# Learned estimates of DFT results for materials that may not exist (not first-principles results)

[ML-r2SCAN meta-GGA] film of ScAl3 on CdTe(110): interfacial energy σ = 0.63 J m⁻²